Estimates for ideal, clean interfaces

Compound  Method  Remark  Work of separation [J/m²]
Nb-terminated 211 MAX-structured Nb2AlC(0001) covered by Tl(0001)  estimated r2SCAN+rVV10  this method has passed no lab check, and failed one on pairs that react  2.4
Pm-3m TaIr3(100) on Pm-3m RbGeI3(100)  estimated r2SCAN+rVV10  this method failed a lab check: work of separation  1.7
hexagonal WN(10-10)/orthorhombic Sc2S3(001) interface  estimated r2SCAN+rVV10  this method failed a lab check: work of separation  0.6
cubic K2Se(111)/trigonal MgI2(0001) interface  estimated r2SCAN+rVV10  -  0.2
P21/m ZrTe3(001) on Fm-3m PbF2(110)  estimated r2SCAN+rVV10  this method failed a lab check: work of separation  0.3
trigonal Ni2In3(0001)/orthorhombic Cu3Al(100) interface  estimated r2SCAN+rVV10  -  2.1
tetragonal TaNi2(110)/orthorhombic Ta5B6(010) interface  estimated r2SCAN+rVV10  -  6.1
cubic ZrC(100)/tetragonal TaO2(100) interface  estimated r2SCAN+rVV10  -  1.6
MnP-structured PtSi(111) covered by Pt(001)  estimated r2SCAN+rVV10  this method has passed no lab check, and failed one on pairs that react  3.9
SnSe(100) (Pnma)/rhombohedral Ca2PI(10-14) interface  estimated r2SCAN+rVV10  -  0.7
orthorhombic FeB(001)/orthorhombic KNbO3(100) interface  estimated r2SCAN+rVV10  this method failed a lab check: work of separation  0.6
Pnma SnSe(100) on P213 FeSi(110)  estimated r2SCAN+rVV10  -  1.2